Caption: the cesium cobalt oxide Cs₂CoO₂ unit cell. ML-estimated Poisson's ratio: 0.34.